These calculated values have been blurred a little, so none is exact.

We consider Pd migration by the interstitial mechanism in HfZrO4 (Pc, ordered ferroelectric, charge +2), for which the approximate DFT-r2SCAN upper bound for the barrier height of long-range 3-D migration is about 3.76 eV.
According to approximate DFT-r2SCAN, the two-dimensional migration barrier ΔEm in the (0 1 0) plane (upper limit) for diffusion of Hf-site Sc via Hf vacancies in hafnium oxide (HfO2) (Pca21, #29, polar orthorhombic, net charge -5) (remark: The guest and the vacancy have formal charges of one sign, so they may repel, and be kept together only by the definition; The r2SCAN search in 96 sites also met a path whose top is at only about 2.2 eV) equals 2.7 eV.
Evaluating the upper bound for the barrier height of long-range 3-D migration for Fe(i) diffusion in HfSiO4 (I41/amd, #141, zircon-type, net charge 0, unpaired electrons: 2) with approximate DFT-r2SCAN gives 2.47 eV.
The upper bound for the barrier height of long-range 3-D migration for C(i) diffusion in ordered Hf0.5Zr0.5O2 (Pc, #7, ordered ferroelectric, doubly negative), according to approximate DFT-r2SCAN, is about 2.2 eV.
For Pd(i) diffusion in GeO2 (P42/mnm, #136, rutile, net charge 0), the upper bound for the barrier height of long-range 3-D migration expected from approximate DFT-r2SCAN is 1.76 eV.
For the upper bound for the barrier height of long-range 3-D migration for diffusion of As-site N via As vacancies in ordered In0.5Ga0.5As (P-4m2, #115, ordered zinc-blende, singly positive), the approximate DFT-r2SCAN value is about 2.99 eV.
Density functional theory with approximate DFT-r2SCAN puts the upper bound for the barrier height of long-range 3-D migration for Hf(i) diffusion in gallium nitride (GaN) (P63mc, #186, wurtzite, net charge +4) (remark: In r2SCAN a form with the displaced host atom further from the guest, or the host further rearranged, lies up to 0.2 eV below the lowest compact form) at 2.28 eV.
Property: upper bound for the barrier height of long-range 3-D migration; system: Zr migration by the interstitial mechanism in GeO2 (P3121, α-quartz, charge +2) (remark: At the highest saddle the closed shell isn't the lowest electronic state); approximate DFT-r2SCAN value: 2.55 eV.
Approximate DFT-r2SCAN puts the two-dimensional migration barrier ΔEm in the (1 0 0) plane (upper limit) for Pd migration by the interstitial mechanism in Ga2O3 (C2/m, β-phase, charge +2) at about 2.07 eV.
For the upper bound for the barrier height of long-range 3-D migration of He(i) diffusion in YOF (R-3m, #166, rhombohedral, net charge 0), approximate DFT-r2SCAN yields 2.11 eV.
The upper bound for the barrier height of long-range 3-D migration for Zr migration by the interstitial mechanism in AlN (P63mc, wurtzite, charge +2), according to approximate DFT-r2SCAN, is about 2.63 eV.
What does approximate DFT-r2SCAN give for the upper bound for the barrier height of long-range 3-D migration of Cl(i) diffusion in HfSiO4 (I41/amd, #141, zircon-type, singly positive) (remark: The lowest form's or the saddle's largest moves, in the smaller cell and then in HSE06, add up to over 0.8 Å, so HSE06's value is less sure)? about 0.69 eV.
Turning to Li(i) diffusion in hafnium oxide (HfO2) (Pca21, #29, polar orthorhombic, singly positive), the approximate DFT-r2SCAN two-dimensional migration barrier ΔEm in the (0 1 0) plane (upper limit) amounts to 1.8 eV.
For diffusion of Al-site Y via Al vacancies in aluminum oxide (Al2O3) (C2/m, #12, θ-phase, triply negative), the upper bound for the barrier height of long-range 3-D migration expected from approximate DFT-r2SCAN is 3.30 eV.
Going by approximate DFT-r2SCAN, the upper bound for the barrier height of long-range 3-D migration for B(i) diffusion in tin oxide (SnO2) (P42/mnm, #136, rutile, triply positive) should be about 2.5 eV.
If approximate DFT-r2SCAN is used for As(i) diffusion in aluminum oxide (Al2O3) (C2/m, #12, θ-phase, singly negative), the resulting two-dimensional migration barrier ΔEm in the (2 0 -1) plane (upper limit) is 3.19 eV.
Our approximate DFT-r2SCAN estimate of the upper bound for the barrier height of long-range 3-D migration for S migration by the interstitial mechanism in InGaAs2 (P-4m2, ordered zinc-blende, charge 0) is 1.28 eV.
The approximate DFT-r2SCAN functional places the upper bound for the barrier height of long-range 3-D migration for Au migration by the vacancy mechanism in TaN (P-6m2, WC-type, on Ta's site, paired with a vacancy of Ta) at 4.76 eV.
